Properties predicted by machine learning for possibly hypothetical materials:

ML-r2SCAN+rVV10 with HSE06 band edges gives P6₃mc aluminum nitride (0001)A deposited on C2/m arsenic telluride (100) a VBM of the film relative to the substrate of -2.5 eV.